Surrogate-model predictions

Compound	Space group	Case	Method	Result
hexagonal La2O3	P-3m1, no. 164	Al–K defect pair (Al(La)–K(i))	ML-predicted DFT-HSE06	binding energy of the complex (> 0 is attractive) for (Al(La)-K(i))^0 from Al(La)^- + K(i)^+ 0.56 eV
theta-Al2O3	C2/m	F on O's site next to Se on O's site	ML-DFT-HSE06	binding energy of the complex (> 0 is attractive) for (F(O)-Se(O))^3+ from F(O)^+ + Se(O)^2+ -0.66 eV
β-Si3N4	P63/m	In on Si's site next to interstitial Na	ML-estimated DFT-HSE06	binding energy of the complex (> 0 is attractive) for Fermi energy at the valence band edge 0.33 eV
beta-Ga2O3	C2/m	Nb on Ga's site next to Zr on Ga's site	surrogate DFT-HSE06	binding energy of the complex (> 0 is attractive) for Fermi energy at the conduction band edge 0.15 eV
rutile GeO2	P42/mnm	P on O's site next to Ti on Ge's site	estimated DFT-HSE06	binding energy of the complex (> 0 is attractive) for (P(O)-Ti(Ge))^6+ from P(O)^5+ + Ti(Ge)^0 + h⁺ 0.62 eV
wurtzite GaN	-	O–C defect pair (O(N)–C(i))	ML-predicted DFT-HSE06	binding energy of the complex (> 0 is attractive) for neutral defects 1.45 eV
h-BN	-	Y–H defect pair (Y(B)–H(i))	ML-DFT-HSE06	binding energy of the complex (> 0 is attractive) for neutral defects 1.83 eV
monoclinic HfO2	P21/c, no. 14	Mo–Ti defect pair (Mo(Hf)–Ti(Hf))	estimated DFT-HSE06	binding energy of the complex (> 0 is attractive) for (Mo(Hf)-Ti(Hf))^0 from Mo(Hf)^0 + Ti(Hf)^0 0.04 eV